compound & symmetry & system & method & remark & result \\
\hline
tantalum molybdenum carbide Ta2MoC2 & P63/mmc & - & ML-r²SCAN & - & K0 301 GPa \\
SnSe monolayer contacted by NbS2 & - & - & ML-r2SCAN+rVV10 & - & energy per unit area to separate the interface into unrelaxed slabs 0.5 J m⁻² \\
Ag(110) (Fm-3m)/LiI(110) (Fm-3m) & - & - & ML-r2SCAN+rVV10 with HSE06 band edges & this method failed a lab check & n-SBH 2.5 eV \\
As2FeNaO7 & C2 & - & ML-r2SCAN+U & - & shear modulus μ 44 GPa \\
ScPt(110) (Pm-3m)/Ca2SnO4(010) (Pbam) & - & - & ML-r2SCAN+rVV10 with HSE06 band edges & this method failed a lab check & n-SBH 0.7 eV \\
titanium tantalum nitride Ti4TaN4 & I4/m & (321) surface & ML-r2SCAN+rVV10 & - & workfunction 3.1 eV \\
RaPo(PO4)2 & C2/m & (111) surface & ML-r²SCAN & - & γ_surf 0.5 J m⁻² \\
film of CoNb on a-HfO2 & - & - & ML-r²SCAN & a learned potential made the glass; this method failed a lab check & effective work function 3.8 eV \\